{"formula": "HfO2(010) (Pbca) on orthorhombic LaAsTe(101)", "xc": "ML-r2SCAN+rVV10 with HSE06 band edges", "VBM of HfO2 relative to LaAsTe [eV]": -4.2}
{"formula": "(130) ZrNb2SiTa surface", "sg": "No. 63", "xc": "an ML model of the study of adsorption in HSE06+D4 (starting from r2SCAN's structures)", "energy of adsorption of CO from the D4-corrected HSE06 hybrid functional [eV]": -3.4}
{"formula": "LaAcMo2O8", "sg": "I-4", "xc": "ML-r2SCAN+U", "effective mass (holes) [m0]": 6}
{"formula": "YPdAg2Si2", "sg": "No. 164", "xc": "ML-DFT (r2SCAN)", "plasma energy [eV]": 5.4}
{"formula": "SrSiAs2", "sg": "I-42d", "case": "As vacancy", "xc": "ML-r2SCAN with HSE06 band edges", "remark": "further charges may be stable", "charge-state transition level (0/+) referenced to the VBM [eV]": 0.5}
{"formula": "(NF3)(CF4)", "sg": "No. 11", "case": "(001) face", "xc": "ML-r2SCAN+rVV10", "specific surface energy [J m⁻²]": 0.1}
{"formula": "Au(001) on ScPO4(100) (zircon structure)", "xc": "ML-r2SCAN+rVV10 with HSE06 band edges", "n-type SBH [eV]": 2.5}
{"formula": "amorphous Nb56Ti40Se4 oxide", "xc": "ML-r2SCAN+rVV10", "remark": "a learned potential made the glass", "formation energy relative to the pure elements [eV/atom]": -3.0}
{"formula": "Ta6CrBi", "sg": "Pmm2", "case": "(100) surface", "xc": "ML-DFT (r2SCAN)", "specific surface energy [J m⁻²]": 2.1}
{"formula": "(001) CoAlO3 surface", "sg": "No. 14", "xc": "ML-r2SCAN+rVV10", "valence band maximum below the vacuum level [eV]": 6.2}
{"formula": "Ti alloyed with S (T = 550 K)", "xc": "ML-DFT (r2SCAN)", "Gibbs free energy of grain boundary segregation [eV]": -0.5}
{"formula": "NbScO4(001) (P-1) [baddeleyite (001)] covered by cubic MgO(100)", "xc": "ML-r2SCAN+rVV10", "remark": "this method failed a lab check", "work of separation [J m⁻²]": 1.4}
{"formula": "LiGaTe2", "sg": "No. 122", "xc": "ML-r2SCAN+rVV10", "remark": "without LO-TO splitting", "maximum zone-center phonon frequency (no LO-TO splitting) [cm-1]": 321}
{"formula": "Zr3Zn7Ge3N5", "sg": "No. 187", "xc": "ML-DFT (r2SCAN)", "bulk modulus K [GPa]": 133}
{"formula": "Ho2MgHfO6", "sg": "P21/c", "case": "(30-2) surface", "xc": "ML-DFT (r2SCAN)", "remark": "4f levels left out", "valence band maximum below the vacuum level [eV]": 6.3}
{"formula": "monoclinic ZnWO4(111) on hexagonal LaSeF(0001)", "xc": "ML-r2SCAN+rVV10 with HSE06 band edges", "VBM of ZnWO4 relative to LaSeF [eV]": -2.7}
{"formula": "Ir4GeRh3", "sg": "P4/mmm", "xc": "ML-DFT (r2SCAN)", "formation energy per atom [eV/atom]": -0.1}
{"formula": "Ba2MnO3F", "sg": "P4/nmm", "xc": "ML-r2SCAN+U", "formation energy per atom [eV/atom]": -3.0}
{"formula": "CsBi16Pb7O48", "sg": "No. 69", "xc": "ML-DFT-PBEsol", "bulk modulus K [GPa]": 129}
{"formula": "GdLu2Al5O12", "sg": "No. 98", "xc": "ML-r2SCAN+rVV10", "electron effective mass m* [m0]": 2.6}
{"formula": "(100) CaSO4 surface", "sg": "No. 82", "xc": "an ML model of the study of adsorption in HSE06+D4 (starting from r2SCAN's structures)", "H adsorption energy (HSE06+D4) [eV]": 1.5}
{"formula": "Zn", "sg": "No. 225", "case": "Sr as a dilute alloying solute", "xc": "ML-DFT (r2SCAN)", "enthalpy of solution from the pure element [eV]": 1.1}
{"formula": "Bi6O6TeCl4", "sg": "No. 139", "xc": "ML-hybrid DFT (HSE06)", "predicted bandgap [eV]": 1.0}
{"formula": "Ba3Ge2AsPt2Au", "sg": "No. 187", "xc": "ML-r2SCAN+rVV10", "G [GPa]": 26}